Approximate values: calculated results with some random noise added.

The value we adopt for the approximate r²SCAN ΔE (substituting for Si in bulk Si0.75Ge0.25, relative to the main interface site) of Be in place of Ge or Si at the interface of Si0.75Ge0.25 on Si(110) (1.19×10¹⁴ per cm²) (remark: the alloy is an ordered stand-in) is -0.1 eV.
Method: approximate PBE0; property: pair binding energy (positive = bound) for (F_O–N_O) (q = +1) formed from F_O (q = +1) + N_O (q = 0); structure: F incorporated on the O sublattice paired with N incorporated on the O sublattice in α-quartz GeO2 (P3121, no. 152) (remark: F_O–N_O(+1) has rearranged away from the named sites); value: about 0.40 eV.
The short answer is that the approximate HSE metastable transition level (4-/3-) below E_c for B incorporated on the Si sublattice paired with P incorporated on the Si sublattice in sinoite (Si2N2O) (remark: some electrons of B_Si–P_Si(-4) may be the host's own; B_Si–P_Si(-4) may not be converged; the host may rearrange around B_Si–P_Si(-4)) is 0.13 eV.
The acceptor level (-/0) above E_v that approximate r²SCAN assigns to F incorporated on the C sublattice paired with N incorporated on the C sublattice in 4H-SiC (P63mc, no. 186) is about 2.61 eV.
When an iron monoboride/zinc oxide (000-1) stack (remark: this method failed its lab check) is treated with approximate r²SCAN with HSE06 band edges, the p-type barrier height is about 2.44 eV.
